Properties predicted by machine learning for known or invented materials (not simulated directly)

crystal; functional; remark; energy of formation (E_form) [eV atom⁻¹]
a-GeSiSb (atomic ratio Ge:Si:Sb = 19:22:59); ML-r2SCAN+D3; a learned potential made the glass; 0.00
a-Sc14.1Si14.1Y8.9O62.8; ML-DFT-r2SCAN; a learned potential made the glass; -3.42
amorphous Al63Ir37 oxynitride with 9% N; ML-DFT-r2SCAN; a learned potential made the glass; -2.43
a-GeTe (atomic ratio Ge:Te = 28:72); ML-r2SCAN+D3; a learned potential made the glass; 0.07
a-GeSiAsSe (atomic ratio Ge:Si:As:Se = 18:8:18:56); ML-r2SCAN+D3; a learned potential made the glass; -0.16
a-Si–Y–O–N (29 at.% Si, 5.9 at.% Y, 61.1 at.% O and 3.9 at.% N); ML-DFT-r2SCAN; a learned potential made the glass; -2.90
amorphous Ga21Te79; ML-r2SCAN+D3; a learned potential made the glass; -0.08
a-MgGeAsTeSe (atomic ratio Mg:Ge:As:Te:Se = 14:10:34:34:8); ML-r2SCAN+D3; a learned potential made the glass; -0.16